Task: estimate the ML-DFT (r2SCAN) result for amorphous Sn54Zn31Zr10In5 oxide (remark: a learned potential made the glass).
Answer: static dielectric constant 15.5

Q: What does ML-DFT (r2SCAN) give for orthorhombic SrNiB₂ (Pnma) (remark: without LO-TO splitting)?
A: The ω_max(Γ) is 1010 cm-1.

Q: What does ML-r2SCAN+rVV10 give for Sc₅Si₃(101̄0) deposited on Sc₂O₃(110) (remark: this method failed a lab check)?
A: The W_sep is 1.96 J m⁻².

Q: What does ML-DFT (r2SCAN) give for tetragonal LuSmBi₂ (P4/nmm)?
A: The electron-phonon resistivity at 300 K is 31.5 uOhm cm.

Task: estimate the ML-r2SCAN+rVV10 result for I4/mcm W5Si3(110) on F-43m InSb(110) (remark: this method failed a lab check).
Answer: W_sep 2.02 J m⁻²

Q: What does ML-r2SCAN+rVV10 give for the (110) cubic AuSnTe surface (P2₁3)?
A: The workfunction is 4.82 eV.

Task: estimate the ML-r2SCAN with HSE06 band edges result for V₅Si₃ on 6H-SiC(0001̄) (remark: this method failed a lab check).
Answer: electron barrier height 1.26 eV

Task: estimate the ML-r2SCAN+rVV10 result for C38H32F2N2In2 (P-1).
Answer: electron effective mass m* 5.4 m0